Estimates, from a fitted model

compound | ML-estimated melting point [kelvin]
LuCu3 (Pm-3m) 1241
Ga1 K1 Te2 1040
Hg1 K2 Si1 Te4 926
caesium selenide 919
N2 Sn1 Zr1 1708
Fe5 Pb1 1367
Li3V2As3S2O18 1007
HoMgAg4 1114
PrSn4Rh2 1498
Ag1 Br3 Rb2 724
YbBi 1545
Pt1 Rb2 861
Eu1 Fe2 1254
CoTa 2042
Hg6Te4CI7 595
Co3 Te1 1281
Br6 Ce1 Rb3 942
S2 Sc1 1571
YPd2 1781
Ce3 O4 2489
Cu3Bi2O2 953
Sc1 Sn1 1707
Tb₀.₄Y₀.₆Au 1760
Cd1 F4 Li2 1024